Surrogate-model predictions

At the ML-estimated HSE06 level, a K atom at an interstitial site paired with interstitial Na in alpha-quartz SiO2 (space group P3221) (remark: shallow levels aren't counted) shows a ε(+2/0) referenced to the valence band edge of 5.13 eV. At the ML-estimated r2SCAN level, interstitial bismuth diffusion in BN (space group P63/mmc) (hexagonal, charge +2) shows an energy barrier for diffusion (excluding formation) of 0.51 eV.